{"compound": "ZnAu6Sb", "space_group": "P4/nmm", "system": "(101) surface", "method": "ML-r2SCAN", "vacuum work function [eV]": 4.76}